Surrogate-model predictions

I4/mcm TiSb2(101) on Cmc21 Gd3GaO6(110); ML-r²SCAN+rVV10 (remark: this method failed a lab check: work of separation); work of separation 0.8 J/m²
cubic Co2MnSi(111)/monoclinic ZnWO4(110) junction; ML-r²SCAN+rVV10 (remark: this method failed a lab check: work of separation); work of separation 2.2 J/m²
rhombohedral TlErS2(0001)/rhombohedral Ba2NF(01-12) junction; ML-r²SCAN+rVV10; work of separation 1.1 J/m²
tetragonal Fe2B(101)/rhombohedral Ti5Al2C3(0001) junction; ML-r²SCAN+rVV10; work of separation 4.8 J/m²
tetragonal NbP(101)/hexagonal CdS(10-10) junction; ML-r²SCAN+rVV10 (remark: this method failed a lab check: work of separation); work of separation 1.4 J/m²
cubic CoSi(100)/hexagonal Nb4AlC3(0001) junction; ML-r²SCAN+rVV10; work of separation 4.4 J/m²
Fm-3m VH2(111) on P21/m HfTe3(001); ML-r²SCAN+rVV10; work of separation 0.8 J/m²
P21/c MoO2(100) on Fd-3m MgAl2O4(111); ML-r²SCAN+rVV10 (remark: this method failed a lab check: work of separation); work of separation 2 J/m²